Estimates, from a fitted model

For each compound: ML-estimated energy of formation [eV/atom]; ML-estimated volume per atom [Å³]
Sb3Te4: -0.12 32.0
Ba2GaH7: -0.44 14.65
Ir2Co3: 0.02 12.41
Sc3Si5: -0.66 16.58
YBrO: -3.3 20.2
LuBr3: -2.1 33.2
Sn2Co2O7: -1.6 10.44
monoclinic IrBr5 (P21/c): -0.29 30.3
AuIn3: -0.15 23.4
AlOF: -3.7 9.65
Ni51Se14: -0.14 12.25
Na3InN2: -0.15 15.40
InCl2: -1.2 29.2
KS2: -0.80 27.5
Zn0.7Mn0.3SeO4: -1.2 13.20
InB3S: -0.20 12.76
BrIO3: -0.24 18.22
HgNiEu2O5: -2.3 13.18
NdNaBr4: -2.1 31.5
Ca3Sb2NiO9: -2.4 11.88
Ru7Sr2O18: -1.5 11.52
R32 Ge3Te2: -0.13 25.9
GeAg0.15O1.85: -1.8 13.10
Fe0.113Co1.017Sb: -0.18 16.66